Crystal; Space group; Method; Estimated band gap E_g [eV]
Cu3SnO5; Cm; ML-r2SCAN+rVV10; 0.35